Surrogate-model predictions

ML-predicted r2SCAN+rVV10 run on Mg(0001) on Sr-ended SrHfO3(010) (orthorhombic perovskite structure) (remark: this method failed a lab check: a work of adhesion's change between two substrates) finished: work of separation W_sep = 0.73 J/m^2
ML-predicted r2SCAN+rVV10 run on P-3m1 CaMg2Sb2(0001) on R-3m RbHoSe2(10-11) finished: work of separation W_sep = 0.46 J/m^2
ML-predicted r2SCAN+rVV10 run on LaPt2(111) (Fd-3m)/Ba5Nb4O15(0001) (P-3m1) junction (remark: this method failed a lab check: work of separation) finished: work of separation W_sep = 2.05 J/m^2
ML-predicted r2SCAN+rVV10 run on NdAlO3(11-20) (R-3c)/Sr2B2O5(001) (P2_1/c) junction finished: work of separation W_sep = 1.39 J/m^2